However they are worded, all statements below give machine-learned estimates of the named method's results, not calculations or measurements. Some random noise has been added.

According to ML-estimated HSE06, the binding energy (positive if they attract) (between neutral defects) for the Nb-Ag pair (Nb_i–Ag_i) in anatase (titanium(IV) oxide) equals 0.1 eV.
Within the ML-estimated r2SCAN approximation, the segregation energy per atom (most stable interface position minus a position inside the semiconductor) for interstitial Cu at the buried interface of Sr-covered Si (110) (remark: an idealized interface) takes the value -1.42 eV.
Turning to the Cu/Ge (110) heterointerface hosting a single Zr interstitial (remark: an idealized interface), the ML-estimated r2SCAN solute segregation energy (energy with the dopant at its preferred interface site less that with it in the semiconductor) amounts to -2.3 eV.
ML-estimated HSE06 predicts the pair binding energy (positive = bound) for neutral pair from neutral constituents for the Re<sub>Si</sub>–Ti<sub>i</sub> center in diamond cubic elemental silicon (Fd-3m) to be 1.91 eV.
This section concerns the Cd_Be–W_Be complex in wurtzite BeO, whose pairing energy (neutral defects, energy released on pairing) in ML-estimated HSE06 is 1.04 eV.
What does ML-estimated r2SCAN+rVV10 give for the relaxed separation work of Al (001) deposited over an amount of C equivalent to 1.17 ML on β-gallia-structured Ga2O3 (010) (remark: this method failed a lab check: a work of adhesion's change between two substrates)? 1.4 J m-2.
The ML-estimated HSE06 functional places the binding energy for neutral pair from neutral constituents (energy cost of separating the pair) for interstitial Mn next to interstitial Ni in monoclinic ZrO2 (P21/c) at 0.0 eV.
Question: For a cluster of one Sb substituted next to a vacancy in diamond cubic silicon with the Au interstitial attached, what is the sequential binding energy (energy with which the preformed neutral cluster holds one further neutral interstitial) in ML-estimated HSE06? Answer: 5.1 eV.
System: a pair made of a substitutional Mo impurity at the B site and the N vacancy in BN (F-43m); functional: ML-estimated HSE06; binding energy (positive if they attract) (between neutral defects): 3.71 eV.
Based on ML-estimated HSE06, the binding energy (positive if they attract) (between neutral defects) for Se<sub>O</sub>–In<sub>Be</sub> in bromellite (BeO) is estimated at about -0.3 eV.
For Ge on a host lattice site at an interface site in the amorphous AlN0.14O1.29/Si (001) stack (remark: an idealized interface; a learned potential made the glass), the best-site segregation energy at the ML-estimated r2SCAN level of theory is about 0.1 eV.
What does ML-estimated HSE06 give for the interstitial detachment energy (cost of moving the added interstitial far from the cluster, all species neutral) of the defect in diamond cubic elemental silicon (Fd-3m, cubic) made by adding a single Na interstitial to the vacancy-centred Zn3V cluster? 3.1 eV.
For the binding energy (positive if they attract) (between neutral defects) of a nearest-neighbor Cd_Ga–Te_O pair in monoclinic InGaZnO4 (P2/m, no. 10, compositionally ordered alloy), ML-estimated HSE06 yields 0.87 eV.
For the interstitial detachment energy (cost of moving the added interstitial far from the cluster, all species neutral) of a vacancy whose nearest neighbours include two Se in diamond-cubic Ge (Fd-3m) after capturing an extra vanadium atom between lattice sites, ML-estimated HSE06 yields about 2.2 eV.
When an overlayer of Fe (110) on Zr-terminated ZrB2 (0001) with 1.2e15 O atoms per square centimetre at the buried interface (remark: not checked against measurements) is treated with ML-estimated r2SCAN, the relaxed separation work is 0.92 J m-2.
Property: binding energy of the complex for neutral defects (energy cost of separating the pair); system: the Be_{Si}-S_{i} associate in zincblende GeSi (compositionally ordered alloy); ML-estimated HSE06 value: 1.35 eV.
